crystal, method, remark, electron barrier [eV]
Cu(111)/WSSe monolayer (Se side down), ML-r²SCAN+rVV10 with HSE06 band edges, this method failed a lab check, 0.80
PdTe₂/GaS monolayer, ML-r²SCAN+rVV10 with HSE06 band edges, this method failed a lab check, 1.12